Rough figures, taken from calculations and perturbed at random

α-Al2O3, C-on-Al substitution and a vacant Al site side by side | approximate HSE06 | +2/+1 level below the conduction band minimum 7.58 eV